Machine-learning estimates, not calculations

Within ML-estimated HSE06, Ga on Si's site next to Li on Si's site in low quartz (SiO2) is found to have a binding energy with the Fermi level at the conduction band's bottom of -2.31 eV. Cl on As's site next to Ga on As's site in zinc-blende GaAs was studied in surrogate HSE06, where its binding energy for Cl_As(+2) + Ga_As(-2) → Cl_As–Ga_As(0) equals 1.23 eV. F on O's site next to W on In's site in InGaZnO4 (space group P2/m) (an ordered alloy) was studied in ML-predicted HSE06, where its binding energy (positive if they attract) (Fermi level at mid-gap) equals -0.91 eV. Within ML-estimated HSE06, Cu occupying one Y site and the H interstitial side by side in bixbyite Y2O3 is found to have a binding energy (positive if they attract) (Cu_Y(-2) + H_i(+1) → Cu_Y–H_i(-1)) of 1.45 eV. As substituting for N directly beside Ag at a site normally held by Ga in wurtzite GaN (space group P63mc) was studied in estimated HSE06, where its energy lowering upon pairing, Ag_Ga(-1) + As_N(0) → Ag_Ga–As_N(-1) equals 0.82 eV. Within estimated HSE06, the N_Si-P_Si complex in 4H-SiC (space group P63mc) is found to have a charge-neutral pair binding energy of 1.56 eV. Hf at a Mg site paired with a La atom occupying a Mg site in rock-salt MgO was studied in surrogate HSE06, where its reaction energy gain for Hf_Mg(+1) + La_Mg(+1) → Hf_Mg–La_Mg(+2) equals -0.29 eV. The Ta-on-Hf substitution next to one W atom in place of a host Hf atom in hafnon (HfSiO4) was studied in ML-estimated HSE06, where its Fermi-level-dependent binding energy at mid-gap equals 0.11 eV. Within ML-predicted HSE06, the nearest-neighbour pair of Si on the W sublattice and substitutional Al on the W site in 2H-WSe2 is found to have a binding energy (Fermi level at the valence band's top) of 0.39 eV. A complex of a W_Ga substitution and a V_O vacancy in β-Ga2O3 (space group C2/m) was studied in ML-estimated HSE06, where its neutral-state association energy equals 0.46 eV. Within surrogate HSE06, a Be atom at an interstitial site beside Cl at an O site in θ-Al2O3 is found to have a defect-pair binding energy for Cl_O(+1) + Be_i(+2) → Cl_O–Be_i(+3) of -0.92 eV. The nearest-neighbour configuration of the Se_O substitutional defect and substitutional S on the O site in bixbyite In2O3 was studied in ML-estimated HSE06, where its binding energy (positive if they attract) (S_O(0) + Se_O(0) → S_O–Se_O(0)) equals 0.23 eV. Within estimated HSE06, N at a site normally held by O adjacent to N occupying one O site in m-HfO2 is found to have a binding energy of the pair in charge state +3 of 3.45 eV. Within ML-HSE06, a complex of La on the Hf site and Mn in place of one Zr atom in Hf0.5Zr0.5O2 in hafnia's polar orthorhombic form, with Hf and Zr in alternate (001) planes is found to have a complex binding energy for total charge -3 of -0.11 eV. Within surrogate HSE06, a complex of strontium on the boron site and titanium on the boron site in zinc-blende BAs is found to have a neutral complex dissociation energy of 0.94 eV. The Al_Sn-Se_O complex in rutile SnO2 was studied in ML-HSE06, where its pair binding energy for a Fermi level at the valence band's top equals 2.9 eV. A nearest-neighbor pair of an extra, interstitial Ni atom and an extra, interstitial H atom in rutile TiO2 (space group P42/mnm) was studied in surrogate HSE06, where its binding energy (positive if they attract) (H_i(0) + Ni_i(0) → H_i–Ni_i(0)) equals 0.09 eV. Substitutional K on the Zn sublattice beside substitutional In on the Zn sublattice in zinc-blende ZnSe (space group F-43m) was studied in surrogate HSE06, where its neutral-state association energy equals 2.73 eV. A complex of an As atom occupying an In site and substitutional C on the In sublattice in zinc-blende InP was studied in ML-estimated HSE06, where its pair binding energy for a Fermi level at mid-gap equals 0.42 eV. Substitutional Lu on the Cu sublattice next to a vacant O site in cuprite Cu2O was studied in ML-predicted HSE06, where its charge-neutral pair binding energy equals 0.33 eV. The Ca_Al-N_i pair in wurtzite AlN (space group P63mc) was studied in ML-predicted HSE06, where its binding energy of the +2 complex equals 1.77 eV. Within ML-estimated HSE06, the Na_Be-Ni_Be complex in wurtzite BeO (space group P63mc) is found to have a charge-conserving binding energy for Na_Be(-1) + Ni_Be(-2) → Na_Be–Ni_Be(-3) of -0.78 eV. Within ML-predicted HSE06, the Si-on-B substitution paired with Zr occupying one B site at nearest-neighbour distance in cubic BN is found to have a stabilization energy of the pair in Si_B(0) + Zr_B(-1) → Si_B–Zr_B(-1) of 1.62 eV. One C atom in place of a host O atom next to the Li_La substitutional defect in hexagonal La2O3 was studied in ML-HSE06, where its complex binding energy for total charge -4 equals -0.57 eV. The Mn_Ge-Fe_i pair in diamond-cubic Ge was studied in surrogate HSE06, where its complex binding energy, Mn_Ge(0) + Fe_i(+1) → Mn_Ge–Fe_i(+1) equals 0.72 eV. Within estimated HSE06, a nearest-neighbor pair of a F interstitial and Ni replacing an Al atom in B3 AlAs is found to have a defect-pair binding energy for Ni_Al(-1) + F_i(+1) → Ni_Al–F_i(0) of 0.7 eV. Se on O's site next to Y on Si's site in Si2N2O (space group Cmc21) was studied in ML-estimated HSE06, where its binding energy at E_F = the valence band's top equals 3 eV. The Ni_i-O_i pair in c-Si was studied in ML-estimated HSE06, where its E_B (neutral) equals 0.36 eV. Within ML-HSE06, Ca at a site normally held by Mo and one Mn atom in place of a host Mo atom on neighbouring sites in bulk 2H-MoS2 is found to have a binding energy, neutral complex from neutral partners of 1 eV. Mg on Ce's site next to P on O's site in ceria (CeO2) (space group Fm-3m) was studied in ML-predicted HSE06, where its binding energy associated with Mg_Ce(-2) + P_O(-1) → Mg_Ce–P_O(-3) equals 0.49 eV. Within ML-predicted HSE06, the O_N-Zr_Si pair in β-Si3N4 is found to have a E_B (neutral) of 1.13 eV. Sn on the Zn site next to a V_Zn vacancy in cubic ZnS was studied in ML-HSE06, where its binding energy for Sn_Zn(0) + v_Zn(-2) → Sn_Zn–v_Zn(-2) equals 0.4 eV.